Every entry in this file is a machine-learned estimate of what the listed functional would return, not a calculated or measured result. Some random noise has been added.

The estimated hybrid DFT (HSE06) prediction for the binding energy of the complex for neutral pair from neutral constituents (isolated defects minus complex) of a silver–iron defect pair (Ag(Ge)–Fe(Si)) in zinc-blende Si0.5Ge0.5 (chemically ordered alloy) is 0.42 eV.
If you need the binding energy (positive if they attract) (between neutral defects) for a ruthenium–lithium defect pair (Ru_Ge–Li_Ge) in Ge, estimated hybrid DFT (HSE06) gives about 1.78 eV.
Note that the estimated hybrid DFT (HSE06) binding energy (positive if they attract) (between neutral defects) for the nickel-phosphorus pair (Ni(Ge)–P(Ge)) in zinc-blende SiGe (ordered arrangement of the alloy atoms) is 1.1 eV.
Note that the estimated hybrid DFT (HSE06) interstitial-to-cluster binding energy for a vacancy whose nearest neighbours include one As in α-Ge with interstitial Ti attached (remark: all defects neutral) is about 3.1 eV.
With the estimated hybrid DFT (HSE06) functional, the binding energy E_b for neutral defects (energy released on pairing) for Zn_i–In_Si in zinc blende Si0.5Ge0.5 (ordered arrangement of the alloy atoms) works out to 1.6 eV.
Our estimated hybrid DFT (HSE06) estimate of the attachment energy (one extra neutral interstitial joining a neutral cluster, positive if bound) for an interstitial S atom attached to a vacancy with four Ge on neighbouring lattice sites in diamond cubic Si (Fd$\bar{3}$m, cubic) is 4.4 eV.
We consider Ge (germanium) containing a single Zn interstitial attached to the SnV cluster, for which the estimated hybrid DFT (HSE06) trapping energy (energy released when the neutral cluster binds one more neutral interstitial) is 3.7 eV.
[estimated hybrid DFT (HSE06)] The binding energy (neutral defects, energy cost of separating the pair) for the Zn-Pd pair (Zn(i)–Pd(Ge)) in α-Ge is 2.2 eV.
Next is an interstitial Nb atom next to an interstitial Ta atom (Nbᵢ–Taᵢ) in zinc-blende Si₀.₅Ge₀.₅ (ordered arrangement of the alloy atoms), where estimated hybrid DFT (HSE06) puts the complex binding energy (positive if bound) for neutral defects at about 0.8 eV.
In the case of a pair made of Zn in an interstitial position and Cr incorporated on the Ge sublattice in zinc blende SiGe (ordered alloy phase), the binding energy for neutral defects (energy cost of separating the pair) from estimated hybrid DFT (HSE06) is 1.75 eV.
This section concerns P on Si's site next to P on Si's site in zinc-blende SiGe (F-43m, an ordered alloy), whose binding energy (positive if they attract) (between neutral defects) in estimated hybrid DFT (HSE06) is 0.7 eV.
In the estimated hybrid DFT (HSE06) description of the Co_{i}–Cr_{Ge} center in zinc-blende Si0.5Ge0.5 (an ordered alloy), the E_bind (neutral pair from neutral constituents, positive means attraction) is about 1.9 eV.
The predicted E_bind for neutral defects (> 0 is attractive) for a complex of interstitial vanadium and Sr substituting for Si in zinc-blende SiGe (alloy in an ordered configuration), using estimated hybrid DFT (HSE06), is about 2.20 eV.
Note that the estimated hybrid DFT (HSE06) binding energy (positive if they attract) (between neutral defects) for Li on Si's site next to Ru on Si's site in zinc-blende SiGe (F-43m, an ordered alloy) is 0.8 eV.
The predicted interstitial-to-cluster binding energy for a single Ru interstitial bound to the SbV cluster in Ge (remark: all defects neutral), using estimated hybrid DFT (HSE06), is 3.8 eV.
